Values estimated by a neural network for known or invented materials

1. MgZrGe₃F₁₄ (P4mm, tetragonal): ML-DD-r2SCANH estimated Eg 8.34 eV